Estimates, from a fitted model

The material of interest, Sr2LiIO6, has an ML-estimated highest phonon frequency of 757 cm^-1.